Machine-learning estimates, not calculations

Formula & Theory & Remark & Result \\
\hline
Fm$\bar{3}$m Pb (100)/P$\bar{6}$m2 MoP (10$\bar{1}$0) & ML-predicted r2SCAN+rVV10 & - & work per unit area to separate the interface into two free surfaces 1.33 J m-2 \\
P4/mmm NbRu(101) on Fm-3m LiI(100) & ML-predicted r2SCAN+rVV10 & this method failed a lab check: work of separation & work per unit area to separate the interface into two free surfaces 0.72 J m-2 \\
Pnma LaScO$_{3}$ (001)/F$\bar{4}$3m BAs (110) & ML-predicted r2SCAN+rVV10 & - & work per unit area to separate the interface into two free surfaces 1.56 J m-2 \\
Cu (111) in contact with rock salt-structured TiC (110) & ML-predicted r2SCAN+rVV10 & this method has passed no lab check, and failed one on pairs that react & reversible work per unit area to separate the interface into two free surfaces 3.57 J m-2 \\
Fm$\bar{3}$m TaN (100)/Pnma BaCu$_{2}$Se$_{2}$ (001) & ML-predicted r2SCAN+rVV10 & this method failed a lab check: work of separation & work per unit area to separate the interface into two free surfaces 1.8 J m-2 \\
P6$_{3}$/mmc Zr$_{3}$Al$_{3}$C$_{5}$ (0001)/F$\bar{4}$3m BAs (111)B & ML-predicted r2SCAN+rVV10 & this method failed a lab check: work of separation & work per unit area to separate the interface into two free surfaces 2.83 J m-2 \\
Pnma PtGe (011)/P4$_{2}$/mnm TaO$_{2}$ (100) & ML-predicted r2SCAN+rVV10 & - & work per unit area to separate the interface into two free surfaces 0.65 J m-2 \\
Fm-3m PbSe(100) on I-42m Cu2WS4(001) & ML-predicted r2SCAN+rVV10 & - & work per unit area to separate the interface into two free surfaces 0.31 J m-2 \\
P4$_{2}$/mnm CrO$_{2}$ (100)/Pm$\bar{3}$m VTc (111) & ML-predicted r2SCAN+rVV10 & - & work per unit area to separate the interface into two free surfaces 3.19 J m-2 \\
P4/mmm FePt (001)/Fm$\bar{3}$m RbF (100) & ML-predicted r2SCAN+rVV10 & this method failed a lab check: work of separation & work per unit area to separate the interface into two free surfaces 0.22 J m-2 \\
Imm2 Cu$_{2}$SnTe$_{3}$ (010)/Pca2$_{1}$ ZrO$_{2}$ (100) & ML-predicted r2SCAN+rVV10 & this method failed a lab check: work of separation & work per unit area to separate the interface into two free surfaces 0.31 J m-2 \\
R$\bar{3}$c LaCuO$_{3}$ (11$\bar{2}$0)/Pnma IrSi (101) & ML-predicted r2SCAN+rVV10 & - & work per unit area to separate the interface into two free surfaces 3.45 J m-2 \\
Fm$\bar{3}$m Ir (100)/R$\bar{3}$m Ba$_{2}$PCl (0001) & ML-predicted r2SCAN+rVV10 & this method failed a lab check: work of separation & work per unit area to separate the interface into two free surfaces 1.05 J m-2 \\
Pm$\bar{3}$m TiIr$_{3}$ (100)/Pnma Sb$_{2}$Se$_{3}$ (100) & ML-predicted r2SCAN+rVV10 & this method failed a lab check: work of separation & work per unit area to separate the interface into two free surfaces 2.66 J m-2 \\
P4/mmm FePt(001) on P63/mmc MnTe(0001) & ML-predicted r2SCAN+rVV10 & this method failed a lab check: work of separation & work per unit area to separate the interface into two free surfaces 1.87 J m-2 \\
P$\bar{6}$m2 MoC (11$\bar{2}$0)/Pm$\bar{3}$m SrTl (110) & ML-predicted r2SCAN+rVV10 & - & work per unit area to separate the interface into two free surfaces 2.06 J m-2 \\